README: all listed values are machine-learned estimates of what the stated method would give and should not be cited as calculations or measurements. Some random noise has been added.

[ML-HSE06] The complex binding energy (sum of the two neutral formation energies minus that of the neutral pair) for B at a site normally held by Si and the Ni_Ge substitutional defect side by side in SiGe, ordered as zinc blende (the real alloy is random) is about 0.0 eV.
For a complex of one Na atom in an interstitial position and one Zr atom in an interstitial position at nearest-neighbour separation in SiGe (F-43m) (remark: all defects neutral), the binding energy expected from ML-HSE06 is 1.1 eV.
In this work, the binding energy (energy released when two neutral defects form a neutral pair) for an interstitial Cl atom and an interstitial Hf atom in adjacent positions in the ZnSe (F-43m) lattice at the ML-HSE06 level is 3.36 eV.
What does ML-r2SCAN give for the relaxed work of separation of Si-ended La2SiO5(010) (X1 oxyorthosilicate structure) coated with CuAu(101), with F at a coverage of 0.20 ML at the boundary (remark: not checked against measurements)? 0.8 J/m2.
